Output of a DFT surrogate (not simulated directly).

1. SrZn2InSn (I4mm): ML-hybrid DFT (HSE06) estimated band gap 0.00 eV
2. AgNaO3Pt (C2/c, No. 15): an ML model of an optimally tuned hybrid estimated band gap 2.43 eV